Machine-learning estimates, not calculations

* c-indium oxide, As–F defect pair (As$_{\mathrm{In}}$–F$_{\mathrm{O}}$): ML-estimated hybrid DFT (HSE06) complex binding energy for As$_{\mathrm{In}}$[0] + F$_{\mathrm{O}}$[+] ⇌ (As$_{\mathrm{In}}$–F$_{\mathrm{O}}$)[+] (positive means attraction) 0.53 eV
* theta-alumina, vacancy–Na defect pair (V$_{\mathrm{Al}}$–Na$_{\mathrm{i}}$): ML-estimated hybrid DFT (HSE06) complex binding energy for E$_F$ at the VBM (positive means attraction) 0.17 eV